A fitted model's guesses for materials that may not exist (not simulated directly):

1L GaS supported on Ru(0001)
functional: ML-r2SCAN+rVV10
unrelaxed work of separation: 1.23 J/m²